Machine-learning estimates, not calculations

[surrogate r²SCAN+rVV10] TbNiSb(110)/BaF2(110) interface: work of separation = 0.97 J m-2
[surrogate r²SCAN+rVV10] Cmmm Ta5B6(010) on Pbam Ti9Se2(010): work of separation = 3.64 J m-2